Estimates from a network trained on simulations for materials that may not exist (not calculations).

Mg8In3Ga9Ir14 (R3m)
functional: ML-r2SCAN
density of states at the Fermi level: 0.351 per eV per atom

Al9 Ni4 Ta8 Zn3 (R-3m, No. 166)
functional: ML-r2SCAN
density of states at the Fermi level: 0.357 per eV per atom

Al3 In1 La2 Sc4 (P-4m2, No. 115)
functional: ML-r2SCAN
density of states at the Fermi level: 0.72 per eV per atom

Ca2 Ga2 La1 (P4/mbm, No. 127)
functional: ML-r2SCAN
density of states at the Fermi level: 0.67 per eV per atom